Values estimated by a neural network for possibly hypothetical materials (not simulated directly)

Formula  Symmetry  System  Method  Remark  Result
Pt2AsP3  P21  (100) surface, from the bulk band edges  ML-hybrid DFT (HSE06)  -  E_vac − E_VBM 5.65 eV
amorphous Si58La32Ni10 oxynitride with 35% N  -  -  ML-DFT (r2SCAN)  a learned potential made the glass  form. energy -2.46 eV atom⁻¹
titanium cobalt carbide (Ti3Co3C)  Fd-3m  -  ML-DFT (r2SCAN)  -  Drude plasma energy ħΩ_p 1.74 eV
caesium bismuth bromide perovskite  -  interstitial magnesium (Mg_i), growth conditions giving the lowest defect formation energy  ML-r²SCAN+rVV10 with HSE06 band edges  further charges may be stable  formation energy for E_F in the middle of the band gap 0.98 eV